Estimates from a network trained on simulations for possibly hypothetical materials (not simulated directly).

Compound & Symmetry & Theory & C13 [GPa] \\
\hline
InCo8Zr3 & P-4m2 & ML-r²SCAN & 116 \\
La3Tc7 & P6_3mc & ML-r²SCAN & 110 \\
Ni2AgGeF8 & P4/nmm & ML-r²SCAN & 67 \\
Ra2CS5 & P4/mmm & ML-r²SCAN & 19 \\
Al2Mg2BaAs4 & Cm & ML-r²SCAN & 32 \\
MgTa3Si2As2 & P3m1 & ML-r²SCAN & 101 \\
TiGd4C2O9F6 & Cmcm & ML-r²SCAN & 82 \\
Mo3GaTi3Sr3O15 & P3 & ML-r2SCAN+U and PBEsol+U & 97 \\
MoHf5Si4 & P4/m & ML-r²SCAN & 102 \\
Ba6S5F & C2/m & ML-r2SCAN+rVV10 & 35 \\
RhPt3Pd2Fe3 & Pc & ML-r²SCAN & 163 \\
BiScCa & I4/mmm & ML-r2SCAN+rVV10 & 25 \\
HfLa3Sb5 & P6_3/mcm & ML-r2SCAN+rVV10 & 41 \\
Ni2TlLa2Ca & P-6m2 & ML-r²SCAN & 35 \\
Ir9O2N4 & P-3c1 & ML-r²SCAN & 219 \\
Ba6Sr6Li3Mo5N19 & F222 & ML-r²SCAN & 47 \\
Nb4SbAs2Se & P2/m & ML-r2SCAN+rVV10 & 105 \\
Ni3Ca2Ba2C5 & C2/m & ML-r²SCAN & 45 \\
Fe4Cu5 & I4/mmm & ML-r²SCAN & 142 \\
BeRh3 & Cmcm & ML-r²SCAN & 183 \\
ZrYSi & P4/nmm & ML-r²SCAN & 49 \\
Sr2Ce12FeAs11 & Pmc21 & ML-r2SCAN+rVV10 & 34 \\
NbSnO4 & C2/m & ML-r2SCAN+U & 128 \\
Ba7Sr3Al18Pt3 & Pnn2 & ML-r²SCAN & 26 \\
Ir2ZnGa & P4mm & ML-r²SCAN & 188 \\
BiAu7Ba2 & P-4m2 & ML-r²SCAN & 67 \\
BiCo3In2O9 & I-4 & ML-r2SCAN+U & 125 \\
NiCo2B & Pnma & ML-r²SCAN & 173 \\
Mg3Sc2Ga2Se7S2 & C2 & ML-r2SCAN+rVV10 & 38 \\
AuPtPdSc & I-4m2 & ML-r²SCAN & 137 \\
Zn7Ni2 & P-31m & ML-r²SCAN & 74 \\
Ag3Mn3Mg2Li2S10 & P-1 & ML-r²SCAN & 38 \\